ML estimates for real and hypothetical materials (not calculations):

With ML-r2SCAN, we obtain for Y4VGa2Cu5Ir3 (P4mm) a Debye temperature of 281 K.

With ML-r2SCAN, we obtain for orthorhombic CaCu2Au (Pmmn) a Debye temperature of 219 K.

Calculations on monoclinic Ta2Nb3Co4Cu5Au6 (Pm) with ML-r2SCAN yield a Debye temperature of 287 K.

With ML-r2SCAN, we obtain for Sr4Ti4GeSi3O20 (P1) a Debye temperature of 546 K.

Calculations on Y4Sb2PtSe (P2/m) with ML-r2SCAN yield a Debye temperature of 262 K.

Calculations on tetragonal Sc4RhGa3 (P4/mmm) with ML-r2SCAN yield a Debye temperature of 336 K.

Calculations on Ir3Au (P63/mmc) with ML-r2SCAN yield a Debye temperature of 285 K.

With ML-r2SCAN, we obtain for Y3Ir4In (P4/mmm) a Debye temperature of 260 K.

Calculations on monoclinic Ti29OsS34 (P2_1/m) with ML-r2SCAN yield a Debye temperature of 542 K.

With ML-r2SCAN, we obtain for orthorhombic SrRu2Ga (Pmmn) a Debye temperature of 248 K.

Calculations on rhombohedral Zr2PN (R-3m) with ML-r2SCAN yield a Debye temperature of 581 K.

Calculations on GdIn3 (Pm-3m) with ML-r2SCAN yield a Debye temperature of 216 K.

Calculations on cubic CaTi4O8 (F-43m) with ML-r²SCAN+U yield a Debye temperature of 508 K.

With ML-r2SCAN, we obtain for tetragonal TiTa5Zr2 (I4/mmm) a Debye temperature of 236 K.

With ML-r2SCAN, we obtain for orthorhombic Ba2Sr2SiGe3 (Pmm2) a Debye temperature of 237 K.

With ML-r2SCAN, we obtain for orthorhombic YPd2Au3 (Imm2) a Debye temperature of 239 K.

Calculations on Ga2TeS2 (R-3m) with ML-r²SCAN+rVV10 yield a Debye temperature of 213 K.

Calculations on monoclinic PtH2S4O14 (P2_1/c) with ML-r²SCAN+rVV10 yield a Debye temperature of 282 K.

With ML-r2SCAN, we obtain for orthorhombic Ni3PtB3 (Cmcm) a Debye temperature of 441 K.

With ML-r2SCAN, we obtain for trigonal LaMgPt2Si2 (P-3m1) a Debye temperature of 305 K.

Calculations on rhombohedral NaSc2B2O2 (R-3m) with ML-r2SCAN yield a Debye temperature of 791 K.

With ML-r2SCAN, we obtain for trigonal Ba3InRu2O9 (P-3m1) a Debye temperature of 484 K.

Calculations on MnNiGe (Pnma) with ML-r2SCAN yield a Debye temperature of 384 K.

With ML-r²SCAN+rVV10, we obtain for orthorhombic Ba4SiAs3 (Pmmm) a Debye temperature of 199 K.